Estimates, from a fitted model

This thesis concerns Nd<sub>3</sub>Al<sub>3</sub>V<sub>14</sub>Ru<sub>2</sub>, which has an ML-estimated bulk modulus K of 142 gigapascals.
Regarding Fe6Nb6C, its ML-estimated Debye temperature θ_D is 521 K.
"Cs2SmCoS4","ML-estimated fundamental gap","2.38 eV"
Moreover, Y<sub>2</sub>Se<sub>3</sub> has an ML-estimated highest phonon frequency of 219 cm⁻¹.